Estimates, from a fitted model

Columns: ML-estimated Debye temperature [K]; ML-estimated volume per atom [Å³/atom]
Mn2.66Pt0.2Ir4.8B2 315 12.33
Sr2CuTe0.17W0.83O6 367 12.41
Fe1.6Rh0.4 383 12.63
Cr2BAs3 418 14.78
Yb2SnAu2 171 23.0
Sr2CuTe0.14W0.86O6 365 12.39
BaF9MgNaTi 369 13.40
TbSi3Au 355 18.09
NiPd2Si 371 12.90
RbCuHfTe3 (space group Pnma) 154 30.0
Cr2NNdSi2 476 14.39
AgIr2Te3.63S0.37 151 23.5
Si2Ga0.8Ge1.35Rh5 359 13.78
Co2RhSi 401 11.67
Cs3ICl2 151 39.6
Zr5Ge1.74Ru1.26 313 19.39